- Ge<sub>2</sub>BiAsS<sub>2</sub> (I4/m): ML-DFT (r2SCAN) K<sub>0</sub> 24.0 GPa
- TbAs(100) [Fm-3m] on an InP(110) [F-43m] substrate: ML-r2SCAN+rVV10 with HSE06 band edges (remark: this method failed a lab check; 4f levels left out) Schottky barrier height for electrons 0.46 eV
- FeNi(101) [P4/mmm] on a Ga<sub>4</sub>GeO<sub>8</sub>(001) [C2/m] substrate: ML-r2SCAN+rVV10 with HSE06 band edges (remark: this method failed a lab check) Schottky barrier height for electrons 0.95 eV
- perovskite gadolinium manganite, (100) slab: ML-DFT (r2SCAN) r2SCAN-calculated adsorption energy E<sub>ads</sub> for OOH 2.97 eV